Values estimated by a neural network for materials that may not exist (not first-principles results)

We ran ML-r2SCAN+rVV10 on SmCrO4Br (C2/m) and found that its shear modulus is 20.0 GPa.